a-Te$_{62}$Se$_{29}$Si$_9$ was studied in ML-DFT (r2SCAN) (remark: a learned potential made the glass), where its static dielectric constant equals 23.

Within ML-DFT (r2SCAN), amorphous Te29Ge12Sn59 (remark: a learned potential made the glass) is found to have a static dielectric constant of 37.

a-P$_2$O$_5$-Lu$_2$O$_3$ (molar ratio 88:12) was studied in ML-DFT (r2SCAN) (remark: a learned potential made the glass), where its static dielectric constant equals 5.4.

a-Zr$_{0.56}$Hf$_{0.44}$O$_{0.84}$N$_{0.77}$ was studied in ML-DFT (r2SCAN) (remark: a learned potential made the glass), where its static dielectric constant equals 28.

a-C$_{42}$Si$_{23}$B$_{20}$Nb$_{15}$ (mass density 2.914 g cm⁻³) was studied in ML-DFT (r2SCAN) (remark: a learned potential made the glass), where its static dielectric constant equals 16.

Within ML-DFT (r2SCAN), a-Se$_{87}$S$_8$As$_5$ (remark: a learned potential made the glass) is found to have a static dielectric constant of 8.

Within ML-DFT (r2SCAN), a-Se$_{45}$Ge$_{34}$Te$_{21}$ (remark: a learned potential made the glass) is found to have a static dielectric constant of 13.

amorphous Zn68In16Si16 oxide was studied in ML-DFT (r2SCAN) (remark: a learned potential made the glass), where its static dielectric constant equals 12.

Within ML-DFT (r2SCAN), a-ZnO-In$_2$O$_3$-GeO$_2$ (molar ratio 66.3:22.7:11) (remark: a learned potential made the glass) is found to have a static dielectric constant of 14.

a-ZnO-SnO$_2$-MgO (molar ratio 73:15:12) was studied in ML-DFT (r2SCAN) (remark: a learned potential made the glass), where its static dielectric constant equals 13.

Within ML-DFT (r2SCAN), a-SiO$_2$-TiO$_2$-ZrO$_2$-WO$_3$ (molar ratio 29:27:25:19) (remark: a learned potential made the glass) is found to have a static dielectric constant of 12.

Within ML-DFT (r2SCAN), a-Al$_2$O$_3$-TiO$_2$-SiO$_2$ (molar ratio 66.7:28.3:5) (remark: a learned potential made the glass) is found to have a static dielectric constant of 11.

Within ML-DFT (r2SCAN), a-ZrO$_2$-PbO (molar ratio 94:6) (remark: a learned potential made the glass) is found to have a static dielectric constant of 24.

Within ML-DFT (r2SCAN), a-Ni$_{68}$Te$_{32}$ (remark: a learned potential made the glass) is found to have a static dielectric constant of 18.

Within ML-DFT (r2SCAN), a-Ta$_2$O$_5$-B$_2$O$_3$-La$_2$O$_3$ (molar ratio 70:15:15) (remark: a learned potential made the glass) is found to have a static dielectric constant of 17.

a-In$_2$O$_3$-SnO$_2$-SiO$_2$-WO$_3$ (molar ratio 43.9:34.5:12.9:8.6) was studied in ML-DFT (r2SCAN) (remark: a learned potential made the glass), where its static dielectric constant equals 15.